Q: What does ML-r2SCAN+U shifted to the HSE06 gap give for MnSn(PO4)2 (Amm2)?
A: The static refractive index n(0) is 1.68.

Task: estimate the ML-r2SCAN+D4 result for RbSrAg3Se3 (P1).
Answer: density ρ 5.81 g cm⁻³